Calculated results with some random noise added

An oxygen self-interstitial in A-type La₂O₃ was studied in approximate hybrid DFT (HSE06), where its transition level below conduction band (0/-2) equals 3.22 eV. A defect pair of hafnium-site aluminum and hafnium-site silicon in monoclinic HfO₂ was studied in approximate hybrid DFT (HSE06) (remark: the host may rearrange around Al_Hf–Si_Hf(+1)), where its transition level above valence band (+1/0) equals 0.39 eV. Arsenic diffusing interstitially in diamond-cubic C (+1 charge state, unpaired electrons: 2) was studied in approximate DFT (r2SCAN) (remark: If the spin changes on the way, to 0 unpaired electrons, the barrier in r2SCAN could be as low as 7.98 eV; If the spin changes on the way, to 0 unpaired electrons, the barrier in HSE06 could be as low as 7.86 eV), where its migration barrier (in all three dimensions) equals 8.33 eV. Within approximate hybrid DFT (HSE06), As on N's site next to interstitial Ga in wurtzite GaN (space group P63mc) is found to have a transition level below conduction band (+3/+1) of 1.41 eV. A defect pair of oxygen-site carbon and copper in an interstitial position in alpha-Al₂O₃ was studied in approximate hybrid DFT (HSE06) (remark: a level of C_O–Cu_i may be missing), where its binding energy (positive if they attract) (C_O(-1) + Cu_i(+1) → C_O–Cu_i(0)) equals 1.81 eV. A defect pair of silicon-site aluminum and silicon-site boron in alpha-quartz SiO₂ was studied in approximate hybrid DFT (HSE06), where its binding energy (positive if they attract) (Fermi level at mid-gap) equals -1.15 eV. A defect pair of a substitutional gold impurity and a substitutional tin impurity in diamond cubic Si was studied in approximate hybrid DFT (HSE06) (remark: at or just beyond a band edge in HSE06), where its transition level above valence band (+2/+1) equals 0.53 eV. Within approximate DFT (r2SCAN), the nitrogen–vacancy pair moving on the germanium sublattice in diamond-cubic Ge (-1 charge state) (remark: At the lowest form or the saddle a carrier is only weakly bound, and spreads over much of the supercell) is found to have a migration barrier (in all three dimensions) of 2.66 eV. Within approximate hybrid DFT (HSE06), Al on Zr's site next to F on O's site in HfZrO4 (space group Pc) (an ordered alloy) is found to have a binding energy (positive if they attract) (Fermi level at mid-gap) of 0.17 eV. Within approximate hybrid DFT (HSE06), a defect pair of nitrogen-site sulfur and aluminum-site zinc in wurtzite AlN (space group P6₃mc) is found to have a binding energy (positive if they attract) (between neutral defects) of 5.31 eV. Within approximate hybrid DFT (HSE06), a defect pair of zirconium-site aluminum and zirconium-site gallium in baddeleyite (ZrO₂) (remark: the host may rearrange around Al_Zr–Ga_Zr(+2); the host may rearrange around Al_Zr(+1); the host may rearrange around Ga_Zr(+2)) is found to have a binding energy (positive if they attract) (Fermi level at the host's own trapped hole's level) of 1.51 eV. Te on As's site next to Te on As's site in zinc-blende GaAs (space group F-43m) was studied in approximate hybrid DFT (HSE06), where its binding energy (positive if they attract) (Fermi level at the valence band's top) equals -0.32 eV.